Ba₂InSn₇ in P-4m2; ML-r2SCAN; dip reflectivity R_dip 58.9 %
Mg2Ag3Zn in R-3m; ML-r2SCAN; dip reflectivity R_dip 67.3 %